Surrogate-model predictions

According to surrogate r2SCAN+rVV10, P63/mmc TaS2(0001) on P63/mmc Ti2AlN(10-10) has a W_sep of 1.5 J m-2.
At the surrogate r2SCAN+rVV10 level, the hexagonal AlTi4N3(0001)/trigonal SiO2(10-10) interface (remark: this method failed a lab check: work of separation) shows a W_sep of 3.76 J m-2.
According to surrogate r2SCAN+rVV10, a film of Pd(111) on fluorite-structured CoSi2(110) (remark: this method has passed no lab check, and failed one on pairs that react) has a W_sep of 4.24 J m-2.
At the surrogate r2SCAN+rVV10 level, the rhombohedral KLaTe2(0001)/tetragonal Pr2O2Te(103) interface shows a W_sep of 0.31 J m-2.